Estimates for ideal, clean interfaces

Pnma PtGe(001) on Pm-3m ScRh3(100); ML-predicted r2SCAN+rVV10; work of separation 3.85 J/m^2
ScGe(010) [Cmcm] on top of Li(110) [Im-3m]; ML-predicted r2SCAN+rVV10; work of separation 1.21 J/m^2
PdCu3(110) [Pm-3m] on top of TmTl(100) [Pm-3m]; ML-predicted r2SCAN+rVV10; work of separation 3.47 J/m^2
Y2C(0001) [R-3m] on top of PbSe(100) [Fm-3m]; ML-predicted r2SCAN+rVV10 (remark: this method failed a lab check: work of separation); work of separation 2.24 J/m^2
ZrMo2(111) [Fd-3m] on top of ZrB12(111) [Fm-3m]; ML-predicted r2SCAN+rVV10; work of separation 7.47 J/m^2
La(0001) [P6_3/mmc] on top of Pt2Si(112) [I4/mmm]; ML-predicted r2SCAN+rVV10; work of separation 3.77 J/m^2
C2/m TaSb2(001) on Cmcm ZrSi(010); ML-predicted r2SCAN+rVV10; work of separation 2.92 J/m^2
LiTl(110) [Pm-3m] on top of TmAu(111) [Pm-3m]; ML-predicted r2SCAN+rVV10; work of separation 1.6 J/m^2
Ba2NF(0001) [R-3m] on top of GdNbO4(010) [C2/c]; ML-predicted r2SCAN+rVV10; work of separation 1.15 J/m^2
Cmc21 Gd3GaO6(110) on P21 Te2O5(001); ML-predicted r2SCAN+rVV10; work of separation 1.73 J/m^2
CrB4(100) [Pnnm] on top of GeO2(10-10) [P3_121]; ML-predicted r2SCAN+rVV10 (remark: this method failed a lab check: work of separation); work of separation 3.3 J/m^2
SrHg(111) [Pm-3m] on top of ScAl3(111) [Pm-3m]; ML-predicted r2SCAN+rVV10; work of separation 1.73 J/m^2
Pbcn MgTe2O5(010) on P-3m1 SrZn2P2(0001); ML-predicted r2SCAN+rVV10; work of separation 0.68 J/m^2
Sr(10-11) [P6_3/mmc] on top of CoGa3(111) [P4_2/mnm]; ML-predicted r2SCAN+rVV10; work of separation 1.91 J/m^2
Ni2B(110) [I4/mcm] on top of TiN(100) [Fm-3m]; ML-predicted r2SCAN+rVV10; work of separation 2.69 J/m^2
BeSe(110) [F-43m] on top of Sr3GeO(100) [Pnma]; ML-predicted r2SCAN+rVV10; work of separation 0.81 J/m^2